Rough figures, taken from calculations and perturbed at random

At the approximate DFT-HSE06 level, Mg on Hf's site next to N on O's site in monoclinic HfO2 (P21/c) shows an E_bind (EF at midgap, energy released on pairing) of -1.04 eV.
According to approximate DFT-HSE06, N_i-S_C in 4H-silicon carbide (P63mc, #186) (remark: N_i can rearrange into a lower defect) has an E_bind (EF at the VBM, energy released on pairing) of -1.58 eV.
At the approximate DFT-r2SCAN level, Au diffusing interstitially in bixbyite scandia (1+ charge state) shows a migration barrier in all three dimensions of 1.68 eV.
At the approximate DFT-HSE06 level, Mg_Al-B_Al in 2H-aluminum nitride shows an E_bind (B_Al^0 + Mg_Al^0 ⇌ (B_Al-Mg_Al)^0, energy released on pairing) of 0.88 eV.
According to approximate DFT-HSE06, Sc_Ga-Be_Ga in wurtzite gallium nitride (P63mc, #186) has an E_bind (Be_Ga^0 + Sc_Ga^0 ⇌ (Be_Ga-Sc_Ga)^0, energy released on pairing) of -0.28 eV.
At the approximate DFT-HSE06 level, V_Zn-Na_Zn in cubic zinc sulphide (remark: the host may rearrange around Na_Zn–v_Zn(0); Na_Zn–v_Zn can rearrange into a lower defect) shows a charge-state transition level (0/-) referenced to the VBM of 0.71 eV.
According to approximate DFT-r2SCAN, Ge diffusing interstitially in zinc blende aluminum arsenide (neutral charge state) has a migration barrier in all three dimensions of 0.65 eV.
At the approximate DFT-HSE06 level, N_O-F_O in hafnium silicate (I41/amd, #141) (remark: the host may rearrange around F_O–N_O(-2)) shows a charge-state transition level (0/2-) referenced to the VBM of 6.12 eV.
At the approximate DFT-HSE06 level, S_O-Al_Ga in beta-gallium(III) oxide shows an E_bind (Al_Ga^0 + S_O^0 ⇌ (Al_Ga-S_O)^0, energy released on pairing) of 0.03 eV.
According to approximate DFT-HSE06, Si_Hf-Al_Zr in HZO (Pc, #7) (modeled as an ordered alloy) (remark: the host may rearrange around Al_Zr–Si_Hf(+1)) has a charge-state transition level (+/0) referenced to the VBM of 0.79 eV.
At the approximate DFT-HSE06 level, Hf on In's site next to Zn on In's site in bixbyite In2O3 (Ia-3) shows a charge-state transition level (+/0) referenced to the VBM of 0.56 eV.
At the approximate DFT-HSE06 level, Mg_Al-Ga_Al in theta-aluminum oxide shows an E_bind (neutral defects, energy released on pairing) of 0.35 eV.
At the approximate DFT-HSE06 level, H_i-Sc_Zr in monoclinic zirconium dioxide (P21/c, #14) shows a charge-state transition level (0/2-) referenced to the VBM of 3.82 eV.
According to approximate DFT-r2SCAN, vanadium diffusing interstitially in bulk 2H-tungsten disulfide (2+ charge state, unpaired electrons: 3) (remark: r2SCAN's barrier changed by -0.15 eV from the smaller supercell to the larger, so it may not be converged in the cell's size) has a ΔEm for migration in the (0 0 1) plane of 1.41 eV.
According to approximate DFT-HSE06, V_O-V_Cu in cuprite (copper(I) oxide) has an E_bind (EF at midgap, energy released on pairing) of 0.24 eV.